README: all listed values are machine-learned estimates of what the stated method would give and should not be cited as calculations or measurements. Some random noise has been added.

ML-HSE06 hybrid DFT puts the binding energy (positive if they attract) (between neutral defects) for an As-for-O substitution complexed with H in an interstitial position in o-HfO₂ (Pca2₁, no. 29) at 2.16 eV.
Turning to the Se-Zr pair (Se_O–Zr_Sr) in tetragonal SrTiO3 (I4/mcm, No. 140), the ML-HSE06 hybrid DFT binding energy (positive if they attract) (between neutral defects) amounts to 1.56 eV.
Applied to the H_O–Mo_i complex in cuprite (cuprous oxide), ML-HSE06 hybrid DFT gives the pairing energy (energy released on pairing) for neutral pair from neutral constituents as 1.5 eV.
ML-HSE06 hybrid DFT | the Au(i)–Nb(i) pair in 3C-SiC | pairing energy (> 0 is attractive) for neutral defects | 2.3 eV
The entry for the Ti_Al–Ag_i center in rhombohedral lanthanum aluminate (R-3c, rhombohedral) records the ML-HSE06 hybrid DFT binding energy of the complex (neutral defects, positive if bound) as about 0.51 eV.
For arsenic replacing fluorine adjacent to carbon replacing fluorine in cubic CaF2 (Fm-3m), the association energy (positive = bound) for neutral defects at the ML-HSE06 hybrid DFT level of theory is 4.3 eV.
According to ML-HSE06 hybrid DFT, the pair binding energy (neutral defects, positive means attraction) for the Li–S complex (Li_i–S_O) in bixbyite indium(III) oxide equals about 0.32 eV.
Turning to a pair made of a W interstitial defect and an O interstitial defect in zinc-blende GaAs, the ML-HSE06 hybrid DFT binding energy of the complex (neutral pair from neutral constituents, isolated defects minus complex) amounts to 1.4 eV.
For the binding energy Eb for neutral defects (positive = bound) of the P–vacancy complex (P_B–V_As) in cubic boron arsenide, ML-HSE06 hybrid DFT yields 4.3 eV.
Note that the ML-HSE06 hybrid DFT association energy (positive = bound) for neutral defects for a N–Fe defect pair (N_P–Fe_i) in 3C-gallium(III) phosphide is 1.01 eV.
